Machine-learning estimates, not calculations

{"compound": "Fm-3m TiN(100) on Pmmn RuB2(001)", "method": "ML-predicted r²SCAN+rVV10", "separation work [J/m^2]": 3.3}
{"compound": "α-V2C (110)/monoclinic InTaO4 (110) interface", "method": "ML-predicted r²SCAN+rVV10", "remark": "this method failed a lab check: work of separation", "separation work [J/m^2]": 3.3}
{"compound": "ReB2 (11−20) (rhenium diboride structure)/Pt (111) interface", "method": "ML-predicted r²SCAN+rVV10", "remark": "this method has passed no lab check, and failed one on pairs that react", "ideal work of separation (W_sep) [J/m^2]": 4.8}
{"compound": "CaWO4 (112) (scheelite structure)/Cd (0001) interface", "method": "ML-predicted r²SCAN+rVV10", "remark": "this method failed a lab check: a work of adhesion's change between two substrates", "ideal work of separation (W_sep) [J/m^2]": 0.4}